Estimated by a model fitted to DFT

crystal & method & remark & work of separation [J/m²] \\
\hline
film of Pd4S(110) (P-42_1c) on PdGe(011) (Pnma) & ML-predicted r2SCAN+rVV10 & - & 3.2 \\
Ibam Ti6Ge5(010) on Pnma Ni2Si(001) & ML-predicted r2SCAN+rVV10 & - & 3.32 \\
film of Pd3Sn(100) (Pm-3m) on Cu3Ge(001) (Pmmn) & ML-predicted r2SCAN+rVV10 & - & 3.15 \\
film of Sr2ZnN2(001) (I4/mmm) on ThO2(110) (Fm-3m) & ML-predicted r2SCAN+rVV10 & - & 1.67 \\
film of Co2MnSi(110) (Fm-3m) on Co2FeAl(100) (Fm-3m) & ML-predicted r2SCAN+rVV10 & - & 4.66 \\
film of Sn(100) (I4_1/amd) on BaNbO3(111) (Pm-3m) & ML-predicted r2SCAN+rVV10 & - & 2.22 \\
Au(111) on B-ended MgB2(10−14) & ML-predicted r2SCAN+rVV10 & this method has passed no lab check, and failed one on pairs that react & 2.25 \\
film of K2S(110) (Fm-3m) on BiVO4(010) (C2/c) & ML-predicted r2SCAN+rVV10 & - & 0.74 \\